Provenance: each value below was estimated by a machine-learned model emulating the named method, and none was calculated or measured. Some random noise has been added.

The ML-predicted DFT-HSE06 prediction for the Eb for neutral pair from neutral constituents (positive = bound) of interstitial Fe next to interstitial vanadium in wurtzite GaN (P63mc) is 2.3 eV.
In the ML-predicted DFT-r2SCAN description of manganese at an interstitial site at the interface of LaSe on SiGe(100) (remark: an idealized interface), the segregation energy (negative when the best interface site is more stable than a site inside the semiconductor) is -0.78 eV.
The dopant segregation energy that ML-predicted DFT-r2SCAN assigns to substitutional silicon on the Ge site at the interface of FeGe on Ge(110) (remark: an idealized interface) is -0.25 eV.
In the case of interstitial tantalum adjacent to interstitial scandium (Ta_i–Sc_i) in diamond cubic silicon (Fd-3m, cubic), the binding energy (positive if bound) for neutral defects from ML-predicted DFT-HSE06 is 1.43 eV.
Our ML-predicted DFT-r2SCAN estimate of the interface segregation energy (lowest-energy interface site minus semiconductor bulk site) for a substitutional tin atom at the interface of Si(100) with an overlayer of Nb3Sn (relaxed from COD 1523423) (remark: an idealized interface) is -1.1 eV.
System: one bismuth atom in place of a host Ge atom at the Ru2Si/Ge(111) interface (remark: an idealized interface); functional: ML-predicted DFT-r2SCAN; interfacial segregation energy (energy at the preferred interface site, taking the semiconductor interior as zero): about -1.2 eV.
Result for the complex formed when an interstitial palladium atom joins a vacancy decorated with two C on adjacent substitutional sites in Ge (remark: all defects neutral), ML-predicted DFT-HSE06 level, interstitial trapping energy: 3.4 eV.
For the bulk-to-interface transfer energy (dopant energy at the best interface site minus that in the semiconductor) for a single fluorine interstitial at the interface that Si(100) forms with Nb3Pt (remark: an idealized interface), the ML-predicted DFT-r2SCAN value is -1.5 eV.
Estimated relaxed film-substrate work of separation for an overlayer of Al(111) on LaB6(111) with 1/2 ML of sulfur at the buried interface (remark: this method has passed no lab check, and failed one on pairs that react) (ML-predicted r²SCAN+rVV10): 0.67 J/m².
This section concerns interstitial silver located at the Si(111)/LaGe (relaxed from COD 7222537) boundary (remark: an idealized interface), whose interfacial dopant segregation energy in ML-predicted DFT-r2SCAN is -2.09 eV.
